- amorphous 57.9TiO$_2$-27.6Y$_2$O$_3$-10.5SiO$_2$-3.9Sc$_2$O$_3$ (mol%): an ML model of a learned potential density 4.58 g/cm³
- InZnAu$_4$Mg$_2$ [R-3m]: ML-r2SCAN plasma frequency 7.91 eV
- Ga$_{26}$Hf$_{10}$BaO$_5$ (001) surface [I4/mmm]: ML-RPBE adsorption energy of OH by RPBE -0.43 eV
- Ag$_6$Sb$_4$S$_9$ [P1], V$_{\mathrm{Ag}}$: ML-r2SCAN with HSE06 band edges (remark: further charges may be stable) transition level above valence band (0/-1) 0.04 eV
- Ir$_2$Y$_3$ [R-3]: ML-r2SCAN plasma frequency 1.91 eV
- In3GaAs4 [P-43m], As vacancy: ML-DD-RSH-CAM (remark: further charges may be stable) transition level above valence band (+1/0) 0.65 eV
- Rh$_2$Lu (211) surface [Fd-3m]: ML-r2SCAN work function 3.97 eV
- Zn$_2$BaAs$_2$ [Pnma], La$_{\mathrm{Ba}}$: ML-r2SCAN with HSE06 band edges (remark: further charges may be stable) transition level above valence band (+1/0) 0.78 eV
- Gd3AlN4 [Pm], V on Gd's site: an ML model of the study of a defect (r2SCAN, against HSE06's band edges) (remark: further charges may be stable) defect's formation energy in mid-gap, under the growth that favours it 1.34 eV
- a-Ge$_{29}$As$_{18}$Te$_{37}$Se$_{16}$: ML-r2SCAN+D3 (remark: a learned potential made the glass) formation energy 0.03 eV/atom
- amorphous 38.9HfO$_2$-14.3La$_2$O$_3$-25.1WO$_3$-21.7ZnO (mol%): ML-r2SCAN+rVV10 (remark: a learned potential made the glass) formation energy -3.05 eV/atom
- GaSc$_3$N [Pm-3m]: ML-PBEsol predicted band gap 0.00 eV
- SiGe (Ge fraction 0.25)/SiGe (Ge fraction 0.0625) interface, strained to Ge (001): ML-HSE06 + SOC (remark: this method failed a lab check) hole barrier from the first layer into the second 0.08 eV
- AlW$_5$Ti$_4$ [P4/m], V$_{\mathrm{Ti}}$[0], Ti-rich growth conditions: ML-r2SCAN formation energy 2.90 eV
- Re$_2$WRa$_2$O$_{12}$ [C2/c]: ML-r2SCAN formation energy -2.40 eV/atom
- NbCu$_3$Se$_3$Te [R3m]: ML-r2SCAN mean electron effective mass 1.16 m_e
- HgAg$_2$I$_2$ [C2/m]: ML-r2SCAN shear modulus 4.11 GPa
- Cu [Fm-3m], dilute Mg solute: ML-r2SCAN heat of solution from its element 0.07 eV
- Ru$_3$Cu$_2$CoSc$_3$ [P4/mbm]: ML-r2SCAN bulk modulus 153 GPa
- a-Al$_{0.63}$Hf$_{0.37}$O$_{0.69}$N$_{0.663}$: ML-r2SCAN (remark: a learned potential made the glass) static dielectric constant 14.8
- a-SiO$_2$/(Ti,In)O$_x$/a-HfO$_2$ (Ti:In = 75:25 in the interlayer): ML-r2SCAN (remark: a learned potential made the glass; this method failed a lab check; the HfO2 is largely crystalline) threshold shift -0.088 V
- CeB$_2$O$_4$F [Pbca], at a temperature of 300 K: ML-r2SCAN+U isotopically pure lattice thermal conductivity 2.30 W/(m K)
- Ra15Sb9MoF6 [R-3m], F migration by the interstitial mechanism, charge: -1, path: the easiest: ML-r2SCAN+rVV10 on a learned potential's paths migration barrier 0.85 eV
- LuSi on top of AlGaSb$_2$(001): ML-r2SCAN interface energy 0.42 J/m²